| formula | symmetry | case | theory | remark | result |
|---|---|---|---|---|---|
| Pt in the Au matrix (T = 700 K) | - | - | ML-r2SCAN meta-GGA | - | free energy of segregation to grain boundaries -0.06 eV |
| CuTi/amorphous SiO₂ gate stack | - | - | ML-r2SCAN meta-GGA | a learned potential made the glass | unrelaxed work of separation 1.96 J/m² |
| hexagonal ZnO(101̄0) with a cubic AlAs(111)A overlayer | - | - | ML-r2SCAN+rVV10 with HSE06 band edges | - | valence offset (film less substrate) 2.04 eV |
| SiO₂(100) (P4₁2₁2) on a pyrochlore La₂Zr₂O₇(110) substrate | - | - | ML-r2SCAN+rVV10 | this method failed a lab check | work of separation 2.10 J/m² |
| LiAl4Rh | F-43m | Rh and Li on each other's sites, charge: 0 | ML-r2SCAN meta-GGA | - | energy to exchange two nearby atoms 1.15 eV |
| InₓGa₁₋ₓAs (x = 0.5)/InₓGa₁₋ₓAs (x = 0.4375) on InP(001) | - | - | ML-HSE06 + SOC | this method failed a lab check | electron barrier from the first layer into the second 0.00 eV |
| cubic Cr₆C | Pm3̄n, #223 | - | ML-PBEsol + SOC | - | resistivity at 300 K 138 μΩ cm |
| amorphous Ta₀.₅Sn₀.₅O₁.₃₇N₀.₅₉/GaN interface | - | - | ML-r2SCAN with hybrid band edges | a learned potential made the glass; this method failed a lab check | electron barrier 0.13 eV |